Surrogate-model predictions

According to ML-HSE06 hybrid DFT, Pd on C's site next to interstitial Ni in 4H-SiC in P63mc has an E_bind (energy cost of separating the pair) for Fermi level at the conduction band minimum of 0.81 eV.
At the estimated HSE06 hybrid DFT level, Ge on Si's site next to interstitial Ni in diamond cubic Si in Fd-3m shows an E_bind (energy cost of separating the pair) for Fermi level at the conduction band minimum of -0.07 eV.
According to ML-estimated r2SCAN meta-GGA, interstitial vanadium diffusion in ZrO2 (zirconium oxide) in P2_1/c, #14 (monoclinic, q=+2) has a migration barrier of 2.66 eV.
According to ML-estimated HSE06 hybrid DFT, a complex of Hf-site Ti and interstitial Cu in HfO2 (hafnium dioxide) in Pca2_1, #29 has an E_bind (energy cost of separating the pair) for Ti_Hf⁰ + Cu_i²⁺ -> (Ti_Hf–Cu_i)²⁺ of 0.46 eV.
At the ML-estimated HSE06 hybrid DFT level, interstitial Re (Re_i) diffusion in BN (boron nitride) in P6_3/mmc, #194 (hexagonal, q=+1) shows a migration barrier of 0.57 eV.
According to surrogate HSE06 hybrid DFT, a complex of Ga-site Ba and N-site Cl in GaN (gallium(III) nitride) has an E_bind (energy cost of separating the pair) for Ba_Ga⁻ + Cl_N²⁺ -> (Ba_Ga–Cl_N)⁺ of 1.36 eV.